Machine-learning estimates, not calculations

1. monoclinic hafnium dioxide, complex formed by yttrium on the hafnium site and nickel on the hafnium site: estimated hybrid DFT (HSE06) pairing energy (energy cost of separating the pair) for neutral defects 0.87 eV
2. 4H-SiC (P63mc), Lu on C's site next to interstitial K: ML-predicted hybrid DFT (HSE06) pairing energy (energy cost of separating the pair) for neutral defects 2.09 eV
3. diamond cubic elemental silicon, complex formed by the silicon self-interstitial and iron at an interstitial site: surrogate hybrid DFT (HSE06) pairing energy (energy cost of separating the pair) for (Fe_i-Si_i)′ from Fe_i× + Si_i′ 1.55 eV
4. cubic aluminium arsenide, complex formed by calcium on the aluminum site and carbon on the arsenic site: estimated hybrid DFT (HSE06) (remark: shallow levels aren't counted) transition level ε(-/2-) measured from the VBM 0.84 eV
5. tetragonal zirconium oxide, ruthenium diffusing interstitially, triply positive: ML-DFT (r2SCAN) migration barrier 2.64 eV
6. fluorite calcium difluoride, complex formed by zinc on the calcium site and carbon on the fluorine site: ML-estimated hybrid DFT (HSE06) pairing energy (energy cost of separating the pair) for (C_F-Zn_Ca)× from C_F× + Zn_Ca× 1.72 eV
7. HfSiO4 (hafnium orthosilicate) (I4_1/amd), complex formed by tellurium on the oxygen site and scandium on the hafnium site: ML-predicted hybrid DFT (HSE06) pairing energy (energy cost of separating the pair) for Fermi energy at the conduction band edge -0.26 eV
8. zinc-blende GaP (F-43m), Mn on Ga's site next to Y on Ga's site: ML-predicted hybrid DFT (HSE06) pairing energy (energy cost of separating the pair) for neutral defects 0.18 eV
9. c-indium sesquioxide, complex formed by tin on the indium site and chlorine on the oxygen site: ML-estimated hybrid DFT (HSE06) pairing energy (energy cost of separating the pair) for Fermi energy at mid-gap -0.67 eV
10. alpha-quartz germanium oxide, complex formed by silicon on the germanium site and carbon on the oxygen site: ML-predicted hybrid DFT (HSE06) (remark: shallow levels aren't counted) transition level ε(+/0) measured from the VBM 2.54 eV
11. monoclinic gallia, complex formed by chromium at an interstitial site and tantalum on the gallium site: surrogate hybrid DFT (HSE06) pairing energy (energy cost of separating the pair) for (Ta_Ga-Cr_i)••• from Ta_Ga•• + Cr_i• -0.78 eV
12. zincblende zinc(II) sulfide, vanadium diffusing interstitially, triply positive: ML-predicted hybrid DFT (HSE06) migration barrier 1.38 eV